Approximate values from a learned model for materials that may not exist (not simulated directly).

With ML-r²SCAN, we obtain for MnSn4 (Im-3m) (remark: without LO-TO splitting) a highest-frequency Γ mode without LO–TO splitting of 208 cm-1.
With ML-r²SCAN, we obtain for monoclinic Fe18 Mg1 Y4 Zr1 (C2, no. 5) a shear modulus μ of 54 GPa.
With ML-r2SCAN+rVV10 with HSE06 band edges, we obtain for the rock-salt NbN(100)/trigonal Mg₃Sb₂(0001) interface (remark: this method failed a lab check) a Φ_Bn of 0.0 eV.
With ML-r2SCAN with hybrid band edges, we obtain for the Si₀.₆Be₀.₄O₀.₉₇N₀.₄₂/4H-SiC interface (remark: a learned potential made the glass; this method failed a lab check) a ΔE_c (Si₀.₆Be₀.₄O₀.₉₇N₀.₄₂ minus 4H-SiC) of 2.3 eV.
Calculations on amorphous Na20Si23Te57 with ML-r2SCAN+rVV10 (remark: a learned potential made the glass) yield a Young's modulus of 19 GPa.
Calculations on Ba3Ni2O5 (P-1) with ML-HSE06, on the structure from r2SCAN+U yield a high-frequency dielectric constant of 4.2.
With ML-r2SCAN+rVV10 with HSE06 band edges, we obtain for cubic Ag₂O(110) deposited on orthorhombic P(010) a barrier height for holes going from Ag₂O to P of -0.6 eV.
Calculations on triclinic Cl3 W1 (P1, no. 1) (temperature: 300 K) with ML-r2SCAN+U+rVV10 yield an isotopically pure lattice thermal conductivity of 1.7 W m⁻¹ K⁻¹.
Calculations on F on the S site in triclinic Pb2 S3 Zn1 (P-1, no. 2) with ML-r2SCAN with HSE06 band edges (remark: further charges may be stable) yield a (1-/0) defect level above the top of the valence band of 1.9 eV.
Calculations on tetragonal Mg12 Ni7 Pd2 Pt3 Sn2 (I422, no. 97) with ML-r²SCAN yield a plasma energy of 4.4 eV.
With ML-r2SCAN+rVV10, we obtain for amorphous Si53La42Zr5 oxide (remark: a learned potential made the glass) a formation energy per atom of -3.4 eV/atom.
Calculations on triclinic Al1 Fe1 Nb2 O8 (P-1, no. 2) with ML-HSE06, on the structure from r2SCAN+U yield a high-frequency dielectric constant of 4.8.
With ML-r²SCAN, we obtain for Ba12Cr6Ge2Te9O43 (C2) a static ε_r of 17.
With ML-HSE, we obtain for hexagonal F12 Ge1 Nb1 Rb3 (P6₃/m, no. 176) a high-frequency dielectric constant of 2.0.
With ML-r2SCAN+rVV10, we obtain for non-crystalline Ti₀.₄₄Zr₀.₃₇La₀.₁₉O₁.₉ (remark: a learned potential made the glass) a mass per unit volume of 5.1 g/cc.
Calculations on cubic AgCl(110) deposited on tetragonal CdAs₂(110) with ML-r2SCAN+rVV10 with HSE06 band edges yield a barrier height for holes going from AgCl to CdAs₂ of -1.0 eV.